Machine-learning estimates, not calculations

K2SiF6(111)/rhombohedral Ga2O3(0001) junction
functional: estimated r2SCAN+rVV10
W_sep: 0.63 J/m2

TiAlN2(001) [rock salt (100)]/CaAg(001) junction
functional: estimated r2SCAN+rVV10
W_sep: 1.23 J/m2

Na(110)/tetragonal YSi2(103) junction
functional: estimated r2SCAN+rVV10
W_sep: 0.99 J/m2

ThN(100)/BiInO3(110) junction
functional: estimated r2SCAN+rVV10
remark: this method failed a lab check: work of separation
W_sep: 2.57 J/m2

TaP(103)/NiSi(011) junction
functional: estimated r2SCAN+rVV10
W_sep: 2.27 J/m2

Ta2Se(001)/Ba2ZnAs2(010) junction
functional: estimated r2SCAN+rVV10
remark: this method failed a lab check: work of separation
W_sep: 0.58 J/m2

R-3m Sr2NBr(10-14) on R3m CsGeI3(11-20)
functional: estimated r2SCAN+rVV10
W_sep: 0.27 J/m2

Rh(111) on NaF(110) (rock salt structure)
functional: estimated r2SCAN+rVV10
remark: this method failed a lab check: a work of adhesion's change between two substrates
W_sep: 0.61 J/m2

Fd-3m Fe3O4(100) on Fm-3m Rb2Se(110)
functional: estimated r2SCAN+rVV10
remark: this method failed a lab check: work of separation
W_sep: 0.77 J/m2

Cu3Al(100)/Ni3C(10-14) junction
functional: estimated r2SCAN+rVV10
W_sep: 3.64 J/m2

Ba3SnO(111)/Si3Ge(110) [diamond structure (100)] junction
functional: estimated r2SCAN+rVV10
remark: this method failed a lab check: work of separation
W_sep: 1.85 J/m2

P63/mmc PtSn(10-11) on I41/amd ZrSiO4(100)
functional: estimated r2SCAN+rVV10
remark: this method failed a lab check: work of separation
W_sep: 0.74 J/m2